Surrogate-model predictions

ZrSiO4 (space group I41/amd), As on Zr's site next to Zn on Si's site; ML-predicted HSE06 hybrid DFT (remark: shallow levels aren't counted); E(2+/+) - E_VBM 0.22 eV
4H-carborundum (space group P6_3mc), defect pair of a Si vacancy and a substitutional P impurity at the Si site; ML-estimated HSE06 hybrid DFT (remark: shallow levels aren't counted); E(0/-) - E_VBM 1.85 eV
zinc-blende gallium monophosphide (space group F-43m), defect pair of a Cl interstitial and a P vacancy; surrogate HSE06 hybrid DFT (remark: shallow levels aren't counted); E(0/-) - E_VBM 1.47 eV
cubic scandium sesquioxide (space group Ia-3), defect pair of a Co interstitial and a substitutional Mg impurity at the Sc site; estimated HSE06 hybrid DFT (remark: shallow levels aren't counted); E(2+/+) - E_VBM 1.52 eV